# Values estimated by a neural network for known or invented materials (not first-principles results)

- RbNa3Mn2CoSe5 [#5]: ML-DFT (r2SCAN) high-frequency relative permittivity 4.9
- Mg2AuSb4 [P4/mmm], (103) surface: ML-DFT (r2SCAN) E_vac − EF 4.4 eV